Learned estimates of DFT results for known or invented materials (not first-principles results).

ML-DFT-r2SCAN run on La2Rh3NiAl4 (P-4m2) finished: elastic constant (C33) = 148 GPa